Estimates for ideal, clean interfaces

| Formula | Functional | Remark | Result |
|---|---|---|---|
| Pnma CsPbBr3(010) on P4/nmm PrOCl(001) | ML-estimated r²SCAN+rVV10 | - | work of interfacial separation 0.4 J m⁻² |
| I41/amd Mo2N(100) on I4/mcm Cr5B3(112) | ML-estimated r²SCAN+rVV10 | - | work of interfacial separation 4.3 J m⁻² |
| α-Ti3SiC2(0001) grown on trigonal ZrS2(0001) | ML-estimated r²SCAN+rVV10 | this method failed a lab check: work of separation | work of interfacial separation 2.7 J m⁻² |
| cubic ZrRu(111) grown on hexagonal PbI2(0001) [4H polytype] | ML-estimated r²SCAN+rVV10 | this method failed a lab check: work of separation | work of interfacial separation 1.2 J m⁻² |
| interface between Tl(0001) and SrF2(110) (fluorite type) | ML-estimated r²SCAN+rVV10 | this method failed a lab check: a work of adhesion's change between two substrates | work of separation (WoS) 0.3 J m⁻² |
| cubic Y2Ti2O7(100) grown on tetragonal Ca4As2O(001) | ML-estimated r²SCAN+rVV10 | - | work of interfacial separation 1 J m⁻² |
| orthorhombic TiSi(001) grown on D8m V5Si3(110) | ML-estimated r²SCAN+rVV10 | - | work of interfacial separation 3.7 J m⁻² |
| face-centered cubic Pb(110) grown on palmierite-type Ba3P2O8(0001) | ML-estimated r²SCAN+rVV10 | this method failed a lab check: work of separation | work of interfacial separation 0.4 J m⁻² |
| fluorite-type PtIn2(111) grown on orthorhombic CaTiO3(010) | ML-estimated r²SCAN+rVV10 | this method failed a lab check: work of separation | work of interfacial separation 0.9 J m⁻² |
| hexagonal Ti2GaC(0001) grown on cubic TiIr3(110) | ML-estimated r²SCAN+rVV10 | - | work of interfacial separation 6 J m⁻² |
| B2 NdCd(111) grown on monoclinic Nb2Se(100) | ML-estimated r²SCAN+rVV10 | - | work of interfacial separation 1.9 J m⁻² |
| I4/mcm Ta5Si3(101) on Pbcn CaNb2O6(100) | ML-estimated r²SCAN+rVV10 | this method failed a lab check: work of separation | work of interfacial separation 1.5 J m⁻² |
| interface between Pb(001) and Zr-terminated Zr2SnC(0001) (211 MAX type) | ML-estimated r²SCAN+rVV10 | this method has passed no lab check, and failed one on pairs that react | work of separation (WoS) 2.5 J m⁻² |
| tetragonal BaTiO3(110) grown on cubic AlAs(110) | ML-estimated r²SCAN+rVV10 | - | work of interfacial separation 1.7 J m⁻² |
| cubic SrTl(111) grown on trigonal Ti3O(0001) | ML-estimated r²SCAN+rVV10 | - | work of interfacial separation 2.4 J m⁻² |
| face-centered cubic Ni(110) grown on hexagonal close-packed Lu(10-10) | ML-estimated r²SCAN+rVV10 | - | work of interfacial separation 4.6 J m⁻² |